Surrogate-model predictions

ML-HSE06 run on 3C-SiC, hafnium hopping between interstitial positions, charge state 0 finished: migration barrier = 1.76 eV